Neural-network predictions for known or invented materials.

We ran ML-r2SCAN meta-GGA on the MgCu2/N-terminated diamond(001) interface and found that its interface energy per unit area is 2.67 J/m².

We ran ML-r2SCAN with HSE06's shift on amorphous Hf90Si8Sr2 oxynitride with 24% N (remark: a learned potential made the glass; this method failed a lab check) and found that its estimated E_Tauc is 3.92 eV.

We ran ML-HSE06 hybrid DFT on trigonal V3K3O8 in P-3m1, trigonal and found that its optical permittivity ε_opt is 3.54.

When germanium-silicon-sulfur glass (17 at.% Ge, 5 at.% Si and 78 at.% S) is calculated with ML-r2SCAN+D3 (remark: a learned potential made the glass), the formation energy per atom is -0.20 eV atom⁻¹.

We ran ML-RPBE on the orthorhombic WAl2Y (0 1 0) surface in Cmcm, orthorhombic and found that its DFT (RPBE) adsorption energy for H* is -0.46 eV.

When a neutral Y vacancy in Y3Ga2Mn2As2O5 in Pmma (Y-rich) is calculated with ML-r2SCAN meta-GGA, the defect formation energy is 6.63 eV.

We ran ML-r2SCAN meta-GGA on the (013) surface of CuSr2GeO5 in Immm and found that its γ_surf is 1.04 J/m².

When arsenic-antimony-tellurium-selenium glass (36 at.% As, 6 at.% Sb, 18 at.% Te and 40 at.% Se) is calculated with ML-r2SCAN+D3 (remark: a learned potential made the glass), the formation energy per atom is 0.00 eV atom⁻¹.

We ran ML-r2SCAN+U and HSE06 on MnScF7 in P21 and found that its optical permittivity ε_opt is 2.66.

When amorphous Si60Sc32Al8 oxide is calculated with an ML model of a learned potential, the density is 2.66 g/cm3.

When monolayer InSe on ZrSiTe is calculated with ML-r2SCAN+rVV10 with HSE06 band edges (remark: this method failed a lab check), the n-type Schottky barrier is 0.86 eV.

When the junction between Ba0.5Ca0.5Zr0.25Sn0.75O3 and PbTiO3 on CaZr0.5Ge0.5O3(001) is calculated with an ML model of a dielectric-dependent hybrid with spin–orbit coupling (remark: this method failed a lab check), the Ec(PbTiO3) - Ec(Ba0.5Ca0.5Zr0.25Sn0.75O3) is -1.28 eV.

When hexagonal V3YO6 in P6_3/mcm, hexagonal is calculated with ML-r2SCAN meta-GGA, the shear elastic modulus is 81 GPa.

We ran ML-r2SCAN meta-GGA on Sc2CrLa9 in P4/mmm and found that its formation energy is 0.08 eV atom⁻¹.

When a Te-on-Mn antisite in hexagonal MnK6Te4 in P6_3mc, hexagonal is calculated with ML-r2SCAN+rVV10 with HSE06 band edges (remark: further charges may be stable), the ε(+/0) − Ev is 0.41 eV.

We ran ML-r2SCAN meta-GGA on a Ru3Pt gate on a-HfSiO4, with 4.5 O/nm² at the interface (remark: a learned potential made the glass) and found that its ideal work of separation with unrelaxed surfaces is 1.11 J/m².